# Machine-learning estimates for known or invented materials

With ML-r²SCAN, we obtain for Ba₂InNiAg₃Rh₃ [Pm, monoclinic] a unscreened plasma energy of free electrons of 2.72 eV.
Calculations on the vanadium palladium germanide V₆PdGe [Pm-3, cubic] with ML-r²SCAN yield a unscreened plasma energy of free electrons of 2.38 eV.
With ML-r²SCAN, we obtain for the lanthanum magnesium gallium arsenide La₈Mg₃Ga₉As₄ [P-3m1, trigonal] a unscreened plasma energy of free electrons of 2.05 eV.
Calculations on MgTaNb2 [P4/mmm] with ML-r²SCAN yield a unscreened plasma energy of free electrons of 5.10 eV.
With ML-r²SCAN, we obtain for WPd5In4 [P4/mmm] a unscreened plasma energy of free electrons of 5.90 eV.
Calculations on ZrCoPdZn intermetallic [F-43m, cubic] with ML-r²SCAN yield a unscreened plasma energy of free electrons of 3.70 eV.
With ML-r²SCAN, we obtain for Ag₄Au₅Mn intermetallic [F-43m, cubic] a unscreened plasma energy of free electrons of 6.71 eV.
Calculations on ThRu₄Ga₃ intermetallic [I4/mmm, tetragonal] with ML-r²SCAN yield a unscreened plasma energy of free electrons of 3.99 eV.
Calculations on Ca₇Mg₅CuNi intermetallic [C2/m, monoclinic] with ML-r²SCAN yield a unscreened plasma energy of free electrons of 4.00 eV.
Calculations on Pd₃Cu₁₃ intermetallic [P4/mmm, tetragonal] with ML-r²SCAN yield a unscreened plasma energy of free electrons of 6.73 eV.
With ML-r²SCAN, we obtain for PdAg4 [C2/m] a unscreened plasma energy of free electrons of 7.62 eV.
Calculations on the strontium germanide Sr₃Ge [I4/mmm, tetragonal] with ML-r²SCAN yield a unscreened plasma energy of free electrons of 1.67 eV.
Calculations on Ru5Ga4Ge [P4/mmm] with ML-r²SCAN yield a unscreened plasma energy of free electrons of 6.87 eV.
Calculations on Hf12ZrZn7Ni [I4/m] with ML-r²SCAN yield a unscreened plasma energy of free electrons of 2.14 eV.
With ML-r²SCAN, we obtain for Tb2AuB6 [Pbam] a unscreened plasma energy of free electrons of 2.89 eV.
With ML-r²SCAN, we obtain for Ba₃Sr₄Ca₁₂Mg₂Au₃ [P-6, hexagonal] a unscreened plasma energy of free electrons of 1.77 eV.
With ML-r²SCAN, we obtain for LaSc₂Sn₄Al intermetallic [R-3m, rhombohedral] a unscreened plasma energy of free electrons of 3.85 eV.
Calculations on ordered TaGa₀.₅Al₀.₅ [R3m, rhombohedral] with ML-r²SCAN yield a unscreened plasma energy of free electrons of 4.19 eV.
With ML-r2SCAN+rVV10, we obtain for SbS2 [P-3m1] a unscreened plasma energy of free electrons of 3.32 eV.
Calculations on the vanadium boride V₂B₃ [P6₃/mmc, hexagonal] with ML-r²SCAN yield a unscreened plasma energy of free electrons of 4.84 eV.
With ML-r2SCAN+rVV10, we obtain for SrPtSb [P-6m2] a unscreened plasma energy of free electrons of 4.94 eV.
Calculations on CePd₇Au₄ intermetallic [P-1, triclinic] with ML-r²SCAN yield a unscreened plasma energy of free electrons of 3.37 eV.
With ML-r²SCAN, we obtain for ScNbCN [R3m, rhombohedral] a unscreened plasma energy of free electrons of 5.60 eV.
Calculations on YRhBi₂ intermetallic [P4/nmm, tetragonal] with ML-r2SCAN+rVV10 yield a unscreened plasma energy of free electrons of 4.74 eV.
Calculations on Y₅Si₉Ag₅Au₆ [R-3m, rhombohedral] with ML-r²SCAN yield a unscreened plasma energy of free electrons of 3.34 eV.
With ML-r²SCAN, we obtain for Ba₂Ag₃In₄Zn intermetallic [P-4m2, tetragonal] a unscreened plasma energy of free electrons of 4.54 eV.
With ML-r²SCAN, we obtain for the thorium niobium boride Th₂NbB₆ [P6/mmm, hexagonal] a unscreened plasma energy of free electrons of 4.61 eV.
With ML-r²SCAN, we obtain for the holmium rhodium germanide HoRhGe₂ [Immm, orthorhombic] a unscreened plasma energy of free electrons of 3.35 eV.
Calculations on ZrNiZn₁₁ intermetallic [C2/m, monoclinic] with ML-r²SCAN yield a unscreened plasma energy of free electrons of 4.73 eV.
Calculations on SrLa4Sb5 [Immm] with ML-r2SCAN+rVV10 yield a unscreened plasma energy of free electrons of 2.21 eV.
Calculations on La3ScSn [Cmcm] with ML-r²SCAN yield a unscreened plasma energy of free electrons of 2.52 eV.
Calculations on Re5Ge2Rh [I4/mcm] with ML-r²SCAN yield a unscreened plasma energy of free electrons of 3.67 eV.